Estimates, from a fitted model

For each compound: ML-estimated fundamental band gap [electron volts]; ML-estimated volume per atom [Å³]; ML-estimated Young's modulus [GPa]
HfS1.48Te0.52, 1.02 25 57
ZnGe2, 0.74 20 86
Mg2SnSe2.4S1.6, 2.09 24 57
LaEr3S6, 2.31 23 89
Cu3K4O3Te12, 0.82 29 27.3
Cs2AgBiBr1.83I4.17, 2.01 41 21.3
Bi2Sc0.75Gd0.25O4Cl, 2.47 16.0 97
CsTaO3 (cesium tantalate), 3.86 17.4 102
Cu1.1487Cs0.0733Ga5.187Se7.591, 1.85 24 63
Al0.37Ga0.63As, 1.92 23 109
Cs5Se3O2 (Pbam, no. 55), 1.84 36 18.2
GaAs0.83Sb0.17 (F-43m), 1.00 24 104
Cs2MgSn3Se2S6, 2.39 30 28.6
BiOBr0.91I0.09, 2.32 21 54
Li3Ta0.06P0.94O4, 7.24 9.9 98
Sr2MnSi0.4Ge1.6S6O, 3.22 23 54